Surrogate-model predictions

Ti₄O₅(101) on a bcc W(110) substrate by estimated r2SCAN+rVV10 -> work of separation 4.14 J/m²
I4/mcm Zr2Ni(110) on P6/mmm LaZn5(0001) by estimated r2SCAN+rVV10 -> work of separation 3.63 J/m²
Sb₂Se₃(100) on a BeTe(110) substrate by estimated r2SCAN+rVV10 -> work of separation 0.28 J/m²
Ru(0001) bonded to SiO₂(111) (α-cristobalite type) by estimated r2SCAN+rVV10 (remark: this method failed a lab check: a work of adhesion's change between two substrates) -> work of separation 1.03 J/m²
PrH₂(110) on an Ag₂ZnSnS₄(001) substrate by estimated r2SCAN+rVV10 (remark: this method failed a lab check: work of separation) -> work of separation 1.47 J/m²
NiS(112̄0) on a tetragonal PbTiO₃(100) substrate by estimated r2SCAN+rVV10 (remark: this method failed a lab check: work of separation) -> work of separation 0.61 J/m²
RuS₂(100) on a KZnF₃(100) substrate by estimated r2SCAN+rVV10 -> work of separation 0.83 J/m²
cubic C(111) on a RbLaSe₂(0001) substrate by estimated r2SCAN+rVV10 -> work of separation 0.55 J/m²